Pb2NbO8Te2Br(100) (P21), from the bulk band edges by ML-HSE06 => IP 7.01 eV
Li3GdN2 (R-3) by ML-r2SCAN => rigidity modulus 58 GPa
AgZn2GaTe4 (I-4), (001) surface by ML-r2SCAN => surface formation energy 0.43 J m-2
IrNiBa2O6(01-12) (R-3m) by ML-r2SCAN => IP 3.72 eV
amorphous Ge48P47Te5 by ML-r2SCAN (remark: a learned potential made the glass) => static relative permittivity 21.1
CsSnNbS5 (Cmc21) by ML-r²SCAN+rVV10 => electron band mass 0.73 m₀
U3Na2O8 (Pmma) by ML-r²SCAN+rVV10 => electron band mass 7.9 m₀
titania (TiO2) (P42/nmc), titanium self-interstitial by ML-HSE06 (remark: further charges may be stable) => (+/0) donor level above the valence band 3.91 eV
β-Al0.75In0.5Ga0.75O3/β-Al1.5In0.25Ga0.25O3, strained to β-Al1.25In0.25Ga0.5O3 (001) by an ML model of a dielectric-dependent hybrid + spin-orbit coupling (remark: this method failed a lab check) => electron barrier from β-Al0.75In0.5Ga0.75O3 into β-Al1.5In0.25Ga0.25O3 0.89 eV
Lu5Sc2Pd2Li2 (Imm2) by ML-r2SCAN => bulk elastic modulus 55 GPa
chalcopyrite BeGeN2, carbon-on-nitrogen substitution by ML-r²SCAN with HSE06 band edges (remark: further charges may be stable) => (+/0) donor level above the valence band 0.41 eV
Cd0.25Mg0.75S0.0625Te0.9375/CdMgTe (Cd content 37.5%), strained to CdTe (110) by ML-HSE06 + spin-orbit coupling (remark: this method failed a lab check) => electron barrier from Cd0.25Mg0.75S0.0625Te0.9375 into Cd0.375Mg0.625Te 0.02 eV
YRh2/Ge(111) metal-semiconductor junction by ML-r²SCAN with HSE06 band edges (remark: this method failed a lab check) => electron injection barrier 0.47 eV
BaLiCsP2S7(001) (P21/c), from the bulk band edges by ML-r2SCAN => IP 5.39 eV
amorphous Si–Al–Ca–O–N (24.5 at.% Si, 9.7 at.% Al, 4.7 at.% Ca, 46.4 at.% O and 14.7 at.% N) by ML-r²SCAN+rVV10 (remark: a learned potential made the glass) => formation energy -2.58 eV atom⁻¹
Pb2B2S5(100) (P41212) by ML-r2SCAN => IP 5.76 eV